Provenance: each value below was estimated by a machine-learned model emulating the named method, and none was calculated or measured. Some random noise has been added.

With ML-r2SCAN, the dopant segregation energy (positive if the dopant prefers the semiconductor interior to every interface site) for one C atom in an interstitial position sitting between the NiAs2 film and the Ge(001) surface (remark: an idealized interface) is -2.0 eV.
For the interface between W(110) and V2C(111) (ζ-Fe2N structure) containing 3.4e14 H atoms per square centimetre (remark: not checked against measurements), we find the ML-r2SCAN relaxed separation energy per unit area to be 3.7 J/m².
The neutral-state binding energy obtained with ML-HSE06 for the 1NN complex of F on the Si sublattice with the La_Ge substitutional defect in SiGe is 4.0 eV.
Question: For an extra Na atom between lattice sites attached to the S4V complex in Ge (Fd-3m), what is the attachment energy (one extra neutral interstitial joining a neutral cluster, positive if bound) in ML-HSE06? Answer: 2.32 eV.
